ML estimates for possibly hypothetical materials (not first-principles results):

crystal  symmetry  system  method  result
Na<sub>2</sub>FeSbS<sub>4</sub>  Imma, orthorhombic  -  ML-DFT (r2SCAN)  effective mass (holes) 0.86 m₀
SrY<sub>2</sub>HfSe<sub>6</sub>  C2/m, monoclinic  -  ML-r2SCAN+rVV10  effective mass (holes) 0.63 m₀
RbPaVO<sub>4</sub>  Imma, orthorhombic  -  ML-r2SCAN+U  effective mass (holes) 11.9 m₀
SrGe<sub>2</sub>Cl<sub>6</sub>  C2/c, monoclinic  -  ML-DFT (r2SCAN)  effective mass (holes) 2.53 m₀
SmBN<sub>2</sub>  R-3c, rhombohedral  -  ML-DFT (r2SCAN)  effective mass (holes) 1.02 m₀
TlMnVCl6  C2/c  -  ML-r2SCAN+U+rVV10  effective mass (holes) 3.8 m₀
Cs<sub>2</sub>TeO<sub>2</sub>F<sub>4</sub>  C2/m, monoclinic  -  ML-DFT (r2SCAN)  effective mass (holes) 8.5 m₀
UCa$_2$S$_5$  No. 14  -  ML-DFT (r2SCAN)  effective mass (holes) 3.22 m₀
MoFeIn$_2$O$_6$  No. 146  -  ML-r2SCAN+U  effective mass (holes) 4.5 m₀
RbAgGeF<sub>6</sub>  P312, trigonal  -  ML-DFT (r2SCAN)  effective mass (holes) 46 m₀
SrMgBiF  P4/nmm, tetragonal  -  ML-r2SCAN+rVV10  effective mass (holes) 0.45 m₀
BiGaO<sub>3</sub>  C2/c, monoclinic  carriers: holes  ML-HSE06 with spin-orbit coupling where it matters, averaged at 300 K, over all directions  ⟨m<sub>h</sub>*⟩ (HSE06) 2.43 m₀
AsS<sub>5</sub>Cl  P1, triclinic  -  ML-r2SCAN+rVV10  effective mass (holes) 1.84 m₀
Te<sub>10</sub>H<sub>30</sub>Se<sub>5</sub>N<sub>21</sub>  P1, triclinic  -  ML-r2SCAN+rVV10  effective mass (holes) 4.3 m₀
K<sub>2</sub>CaH<sub>3</sub>F  Immm, orthorhombic  -  ML-DFT (r2SCAN)  effective mass (holes) 2.05 m₀
Cu2ZrSe2S  C2/m  -  ML-r2SCAN+rVV10  effective mass (holes) 0.72 m₀